# Output of a DFT surrogate for possibly hypothetical materials

Formula; Space group; Method; Energy of the lowest-lying plasmon [eV]
orthorhombic ZrAl2Si; Pmma, #51; ML-r2SCAN meta-GGA; 17.3
hexagonal Ti4CBS2; P-6, #174; ML-r2SCAN meta-GGA; 20.8
Ba2Os4AuAs3; P-4m2; ML-r2SCAN meta-GGA; 13.6
rhombohedral ordered Ti1.5Hf0.5S; R-3m, #166; ML-r2SCAN meta-GGA; 20.0